Neural-network predictions for known or invented materials (not calculations)

Within ML-r²SCAN+rVV10, CoAl(110) on Pd2Si(11−21) (Fe2P structure) (remark: this method failed a lab check) is found to have a reversible work per unit area to separate the interface into two free surfaces of 3.3 J m⁻².

melt-quenched amorphous Si–P–Ti–O (25.8 at.% Si, 3.9 at.% P, 2.9 at.% Ti and 67.3 at.% O) was studied in ML-r²SCAN+rVV10 (remark: a learned potential made the glass), where its ρ equals 2.3 g/cm3.

Within ML-r²SCAN+rVV10, the Fm-3m Mg2Ge (110)/I4/mmm Ba4Sb2O (101) interface (remark: this method failed a lab check) is found to have a work per unit area to separate the interface into two free surfaces of 0.8 J m⁻².

BaSiSb2(111) surface [I4/mcm, no. 140] was studied in ML-r²SCAN+rVV10, where its surface energy σ equals 0.6 J m⁻².

In0.4375Ga0.5625As/AlAs0.625P0.375 on GaP(001) was studied in ML-HSE06 + spin-orbit coupling (remark: this method failed a lab check), where its conduction band offset Ec(second layer) − Ec(first layer) equals 0.0 eV.

Within an ML model of a learned potential, amorphous Ta59As28Y13 oxynitride with 40% N is found to have a ρ of 6.1 g/cm3.

Within ML-r²SCAN, melt-quenched amorphous AlGeSbTe (atomic ratio Al:Ge:Sb:Te = 21:2:47:30) (remark: a learned potential made the glass) is found to have an ε(0) of 27.

Within ML-HSE06, S incorporated on the As sublattice (S_{As}) in ZnCa2As2 [Cmc21, no. 36] (remark: further charges may be stable) is found to have a (+/0) level relative to the valence band maximum of 1.4 eV.

Na2AlSn(VO4)3 [Cc] was studied in ML-PBE0, where its electronic dielectric constant equals 3.1.

melt-quenched amorphous Sn–Mg–Zn–O (24 at.% Sn, 12.2 at.% Mg, 1.9 at.% Zn and 62 at.% O) was studied in ML-r²SCAN+rVV10 (remark: a learned potential made the glass), where its ρ equals 5.8 g/cm3.

monolayer PbI2/Mo (110) was studied in ML-r²SCAN+rVV10 with HSE06 band edges (remark: this method failed a lab check), where its electron injection barrier equals 1.0 eV.

Within ML-r²SCAN, AgLuCuS3 [Cmcm] is found to have a compression modulus of 60 GPa.